Estimates, from a fitted model

Each compound, then its ML-estimated E_g [eV]
CsEu2Sn4O10F 2.5
CsEr2AsS7 2.5
GaSb0.9P0.1 0.75
Lu0.95Ho0.05Fe2O4 0.53
Er2EuS4 1.8
CoBN2 1.6
Pnma Bi0.37Sb1.63Se2.73S0.27 1.0
RbCd0.03Fe0.97P 0.58
Mn0.05Zn0.95In2S4 2.6
P3121 Al6Te10Pb 1.7
Ba2Co2NiS2 0.56
Rb2PdN2 1.3
La0.1Nd0.9FeO3 2.1
Rb0.94K0.06Cd4Ga5Se12 2.2
Mg2SbN3 2.8
Sc0.99Zr0.01NiSb 0.29
Tl4CdCl6 3.6
Na6PS5I 3.2
OSClF3 5.6
Sr3Tb2(PS4)4 3.2
Y2.99Nd0.01Ga5O12 5.0
Y0.5Sc0.5O1.4H0.2 5.1
Fm-3m Mg0.3Zn0.7Se 2.5
NaIn0.4Ga0.6Se2 2.6